Predictions of a model fitted to DFT for real and hypothetical materials (not simulated directly):

| Crystal | Method | d_min (film–substrate) [Å] |
|---|---|---|
| P-62m Pd2Si(10-10) on Im-3m Cr(100) | ML-r²SCAN+rVV10 | 2.43 |
| NaF(100)/Tb₂O₂Te(101) junction | ML-r²SCAN+rVV10 | 2.31 |
| BaAu₂O₄(100)/trigonal La₂O₃(0001) junction | ML-r²SCAN+rVV10 | 1.99 |
| PtSe₂(0001)/BeTe(110) junction | ML-r²SCAN+rVV10 | 3.40 |
| Nb₄AlC₃(0001)/BeSe(110) junction | ML-r²SCAN+rVV10 | 2.51 |
| PbS(111)/Cu₂O(110) junction, coincidence cell 3 | ML-r²SCAN+rVV10 | 2.17 |
| LaOF(100)/Sc₂Se₃(001) junction | ML-r²SCAN+rVV10 | 1.94 |
| P63/mcm Sc5Ge3(0001) on I4/mcm W5Si3(101) | ML-r²SCAN+rVV10 | 2.52 |